crystal & method & electron barrier [eV] \\
\hline
Os(0001) on BaO(001) (rock salt structure) & ML-r2SCAN+rVV10 with HSE06 band edges & 1.96 \\
Ir(001) coating on Ca-ended CaTiO$_{3}$(010) & ML-r2SCAN+rVV10 with HSE06 band edges & 1.22 \\
TiAl(101) coating on diamond-type C(001) & ML-r2SCAN+rVV10 with HSE06 band edges & 4.12 \\
K(110) coating on rutile-type TiO$_{2}$(101) & ML-r2SCAN+rVV10 with HSE06 band edges & 0.22 \\
Ag(111) coating on ZrO2-ended BaZrO$_{3}$(001) & ML-r2SCAN+rVV10 with HSE06 band edges & 1.83 \\
CuZn(110) coating on rutile-type GeO$_{2}$(101) & ML-r2SCAN+rVV10 with HSE06 band edges & 0.61 \\
Pd(111) coating on Ta$_{2}$O$_{5}$(111) & ML-r2SCAN+rVV10 with HSE06 band edges & 1.67 \\
Fe(110) coating on CeO$_{2}$(110) & ML-r2SCAN+rVV10 with HSE06 band edges & 0.66 \\